Neural-network predictions.

LaMnCaO₆ (0 0 1) in C222, from the bulk band edges
functional: ML-DFT-HSE06
IP: 6.59 eV

Sr₅Ni₂B₄SeO₁₅ (1 0 1̄) in P1̄, from the bulk band edges
functional: ML-DFT-HSE06
IP: 5.45 eV